Machine-learning estimates, not calculations

| crystal | method | remark | work of separation [J/m²] |
|---|---|---|---|
| magnesium orthosilicate (010) [Pnma] covered by niobium(110) [Im-3m] | ML-predicted r²SCAN+rVV10 | this method failed a lab check: work of separation | 1.6 |
| PdCoO2(01-12) [R-3m] covered by divanadium carbide (110) [Pbcn] | ML-predicted r²SCAN+rVV10 | - | 4.3 |
| Pb(111) on MgAl2O4(001) (spinel structure) | ML-predicted r²SCAN+rVV10 | this method failed a lab check: a work of adhesion's change between two substrates | 0.4 |
| Pd13Te3(100) [Fd-3m] covered by hafnium(10-11) [P63/mmc] | ML-predicted r²SCAN+rVV10 | - | 4.4 |
| sodium telluride (111) [Fm-3m] covered by indium antimonide (111)A [F-43m] | ML-predicted r²SCAN+rVV10 | - | 0.5 |
| Mg4Nb2O9(0001) [P-3c1] covered by titanium silicon carbide (0001) [P63/mmc] | ML-predicted r²SCAN+rVV10 | this method failed a lab check: work of separation | 3.1 |
| alumina(0001) [R-3c] covered by CuAu(110) [P4/mmm] | ML-predicted r²SCAN+rVV10 | this method failed a lab check: work of separation | 1.1 |
| R-3m Sb(01-15) on R-3m Cs2O(0001) | ML-predicted r²SCAN+rVV10 | this method failed a lab check: work of separation | 0.4 |
| Pm-3m SrMg(111) on P-3m1 BaMg2As2(0001) | ML-predicted r²SCAN+rVV10 | this method failed a lab check: work of separation | 1 |
| scandium(III) sulfide (001) [Fddd] covered by scandium monoselenide (100) [Fm-3m] | ML-predicted r²SCAN+rVV10 | this method failed a lab check: work of separation | 0.8 |
| calcium zirconate (001) [Pnma] covered by ThRh3(110) [Pm-3m] | ML-predicted r²SCAN+rVV10 | this method failed a lab check: work of separation | 2 |
| niobium diselenide (0001) [P63/mmc] covered by PrPt2(111) [Fd-3m] | ML-predicted r²SCAN+rVV10 | - | 1.8 |